At the ML-r2SCAN+rVV10 level, amorphous B57In43 oxynitride with 23% N (remark: a learned potential made the glass) shows an E-modulus of 87 GPa.
According to ML-r2SCAN, monoclinic BiCdO₂Cl (P2₁/m) has an electronic dielectric permittivity εel (r2SCAN meta-GGA) of 4.40.
At the ML-r2SCAN with HSE06 band edges level, a Hᵢ center in cubic Cu₃NbS₄ (copper niobium sulfide) (P4̄3m) (remark: further charges may be stable) shows a (0/1+) charge transition level above the VBM of 1.43 eV.
At the ML-r2SCAN with HSE06 band edges level, ZrPd3 on AlN(000-1) (remark: this method failed a lab check) shows a Schottky barrier height for electrons of 2.37 eV.
According to ML-HSE06, monoclinic SiHg₄As₂O₈ (Cm) has a predicted band gap of 2.14 eV.
According to ML-r2SCAN+U, orthorhombic TiCr₂In₂F₁₁ (P2₁2₁2) (remark: without LO-TO splitting) has a highest phonon wavenumber at q = 0 (without LO–TO splitting) of 605 cm⁻¹.
According to ML-r2SCAN+rVV10, monoclinic TeAsS₂ (P2₁/m) has a predicted band gap of 0.00 eV.
According to ML-r2SCAN, a neutral Pd vacancy in Pd4Pt7Cu (P-3m1) (Pd-rich) has an E_form of 0.87 eV.
According to ML-r2SCAN, the hexagonal CdMoN₂(101̄4) surface (P6₃/mmc) has a specific surface energy of 1.25 J/m².
At the ML-r2SCAN level, orthorhombic La₁₂CoAg₂RuPt (Pmmn) shows a formation energy per atom of -0.26 eV/atom.
At the ML-r2SCAN+rVV10 level, B₀.₇Ge₀.₂₆Al₀.₀₄O₀.₆₅₂N₀.₆₅₂ glass (remark: a learned potential made the glass) shows a mass density of 2.71 g/cm3.
According to ML-r2SCAN, the tetragonal Zr₁₃Ti₇Tc₂O₃₅(001) surface (P4̄2m) has an E_vac − EF of 3.63 eV.